According to ML-r²SCAN, monoclinic lutetium ruthenium carbide (LuRu₃C₂) (P2₁/c, monoclinic) has a −ε1/ε2 at 633 nm of 0.00. At the ML-r²SCAN+rVV10 level, CuAu(101) in contact with gallium nitride (101̄0) (remark: this method failed a lab check) shows an effective work of adhesion min(W_sep, 2γ_metal) of 1.73 J/m².